Estimates, from a fitted model

Likewise, Ru4MnSi3 possesses an ML-estimated Debye temperature of 380 K.

Likewise, Y2W3CO14 possesses an ML-estimated highest Γ-point phonon frequency of 1300 cm^-1.

Likewise, Ba0.3Sr0.7Ag2SiSe4 possesses an ML-estimated band gap E_g of 1.69 eV.

Likewise, Rh0.1Rb0.9 possesses an ML-estimated stiffness coefficient C12 of 5.0 GPa.

Likewise, AlErO3 possesses an ML-estimated direct gap E_g^d of 7.75 eV.

Likewise, SbS3N2F15 possesses an ML-estimated volume per atom of 15.79 Å³.

Likewise, Gd2Cd8Ga2Rh6O23 possesses an ML-estimated band gap E_g of 1.90 eV.

Likewise, Ge2TeS possesses an ML-estimated phonon thermal conductivity of 2.17 W/(m K).

Likewise, In0.01Au2.99Se4 possesses an ML-estimated bulk modulus of 29.9 GPa.

Likewise, Pb2Zr4O9F2 possesses an ML-estimated bulk modulus of 125 GPa.

Likewise, CeMg2Pt9 possesses an ML-estimated Debye temperature of 258 K.

Likewise, ScGeSe3 possesses an ML-estimated total thermal conductivity of 3.02 W/m·K.